# Properties predicted by machine learning for possibly hypothetical materials

Formula  Symmetry  Theory  States at Fermi level [per eV per atom]
Ti6N3Sb  P2_1/m  ML-r2SCAN+rVV10  0.538
PrTbS2  R-3m  ML-r2SCAN+rVV10  0.432